{"compound": "Ba2VN3", "space_group": "Cmce", "system": "Cr atom occupying a vanadium lattice site (Cr_V)", "method": "ML-r2SCAN with HSE06 band edges", "remark": "further charges may be stable", "charge-state transition level (0/−) referenced to the VBM [eV]": 2.2}
{"compound": "Sn5Si11", "space_group": "Cm", "system": "Sn vacancy", "method": "ML-HSE06", "remark": "further charges may be stable", "charge-state transition level (0/−) referenced to the VBM [eV]": 0.4}
{"compound": "Be3Sn3As4P2", "space_group": "Pbam", "system": "C atom occupying an As lattice site (CAs)", "method": "ML-HSE06", "remark": "further charges may be stable", "charge-state transition level (0/−) referenced to the VBM [eV]": 0.0}
{"compound": "tin telluride", "space_group": "Pnma", "system": "Al atom occupying a Sn lattice site (AlSn)", "method": "ML-DD-RSH-CAM", "remark": "further charges may be stable", "charge-state transition level (0/−) referenced to the VBM [eV]": 0.3}
{"compound": "copper zinc silicon selenide", "space_group": "Pmn21", "system": "Cu vacancy (VCu)", "method": "ML-HSE06", "remark": "further charges may be stable", "charge-state transition level (0/−) referenced to the VBM [eV]": 0.1}
{"compound": "AgMn2InS4", "space_group": "I-42m", "system": "N atom occupying a S lattice site (NS)", "method": "ML-HSE06", "remark": "further charges may be stable", "charge-state transition level (0/−) referenced to the VBM [eV]": 0.7}
{"compound": "CaMg7F16", "space_group": "Pnma", "system": "O on F's site", "method": "ML-DD-RSH-CAM", "remark": "further charges may be stable", "charge-state transition level (0/−) referenced to the VBM [eV]": 7.4}
{"compound": "ordered MgTe0.5Se0.5", "space_group": "P3m1", "system": "Li atom occupying a Mg lattice site (LiMg)", "method": "ML-r2SCAN+rVV10 with HSE06 band edges", "remark": "further charges may be stable", "charge-state transition level (0/−) referenced to the VBM [eV]": 0.6}
{"compound": "Ra3Si4P6", "space_group": "P21/m", "system": "P vacancy (VP)", "method": "ML-r2SCAN+rVV10 with HSE06 band edges", "remark": "further charges may be stable", "charge-state transition level (0/−) referenced to the VBM [eV]": 1.1}
{"compound": "LaInO3", "space_group": "Pnma", "system": "Zn on In's site", "method": "ML-r2SCAN with HSE06 band edges", "remark": "further charges may be stable", "charge-state transition level (0/−) referenced to the VBM [eV]": 0.9}
{"compound": "ordered Ba1.5Sr0.5CaAs2", "space_group": "P-1", "system": "interstitial As (As_i)", "method": "ML-r2SCAN+rVV10 with HSE06 band edges", "remark": "further charges may be stable", "charge-state transition level (0/−) referenced to the VBM [eV]": 0.8}
{"compound": "zinc aluminum telluride", "space_group": "I-4", "system": "Li atom occupying a Zn lattice site (LiZn)", "method": "ML-r2SCAN+rVV10 with HSE06 band edges", "remark": "further charges may be stable", "charge-state transition level (0/−) referenced to the VBM [eV]": 0.2}